A fitted model's guesses for materials that may not exist (not first-principles results).

the SrHfO$_{3}$/Sr$_{0.5}$Pb$_{0.5}$ZrO$_{3}$ heterojunction on CaHfO$_{3}$(001) was studied in an ML model of a dielectric-dependent hybrid + spin-orbit coupling (remark: this method failed a lab check), where its electron barrier from the first layer into the second equals -0.94 eV. Within ML-r²SCAN+rVV10 with HSE06 band edges, hexagonal TiSe(10$\bar{1}$0) on a cubic Mg$_{2}$Ge(111) substrate (remark: this method failed a lab check) is found to have an electron barrier of 0.34 eV.